Tl3S2 in P-3m1
functional: ML-r²SCAN
shear modulus: 6.8 GPa